Estimated by a model fitted to DFT

At the ML-estimated r2SCAN+rVV10 level, the Cr3C2(001)/BaMoO3(100) interface shows a work of separation of 3.9 J/m².